Estimates from a network trained on simulations:

ML-r2SCAN+rVV10 gives a two-layer NaNbCl6 slab (remark: this method failed a lab check) a separation energy per unit area of 0.219 J m⁻².